Estimates, from a fitted model

ML-estimated lattice thermal conductivity κ_L [W/mK]:
SnTiSe4: 1.22
GeBi3Sb0.8Ag0.2Te7: 0.53
Ce0.91Fe4Sb11.0124As0.9576: 1.59
CaSnSb2: 1.50
Fe6In28K3Tm2: 1.26
EuIn: 2.51
AlBi2Ce: 2.76
TaCoSn0.9In0.1: 6.1
Al2AgO3: 23.1
Cu2GeN2: 8.9
EuP7H8O9: 2.46
Co8.5Fe0.5S8: 11.6
Ta0.81Co0.9SbRh0.1 (No. 216): 2.67
Ti5MnBi2 (No. 140): 4.36
HoRh2.76Fe0.24B2: 9.6
Ge2.13Sn0.01Sb1.996C4.639Pb0.225: 11.9
ScAuC: 13.0
KCoSb: 2.77
CaBe2CrSb3: 3.42
CuIn0.95Al0.05Te2: 4.09
FeC: 38.9
Ge2Sb5Te2: 1.02
LuSbAu: 2.71
ScCu3Se6: 2.02